All results below come from a machine-learned surrogate that estimates what the named method would give; none is a calculation or measurement. Some random noise has been added.

Note on Br on Si's site next to Ga on Ge's site in zinc-blende SiGe (F-43m, an ordered alloy): E_b for neutral pair from neutral constituents (energy cost of separating the pair) with ML-DFT-HSE06 is 1.79 eV.
Turning to S on Si's site next to interstitial Ru in zinc-blende SiGe (F-43m, an ordered alloy), the ML-DFT-HSE06 pair binding energy for neutral pair from neutral constituents (positive means attraction) amounts to 1.03 eV.
If ML-DFT-HSE06 is used for the defect in α-germanium made by adding interstitial Co to the dopant-decorated vacancy Zn2V (remark: all defects neutral), the resulting stepwise interstitial binding energy is 2.11 eV.
Checked the ML-DFT-HSE06 stepwise interstitial binding energy for the Au interstitial attached to a cluster of two Ga substituted next to a vacancy in diamond cubic Si (Fd-3m) (remark: all defects neutral) and got 4.6 eV.
Our ML-DFT-HSE06 estimate of the interstitial-to-cluster binding energy for the complex formed when the Li_i defect joins the S3V complex in Si-I (remark: all defects neutral) is 1.9 eV.
The ML-DFT-HSE06 number for the cumulative binding energy of a vacant site bordered by one Bi and one Se in substitutional positions in diamond cubic Si (remark: all defects neutral) is 4.89 eV.
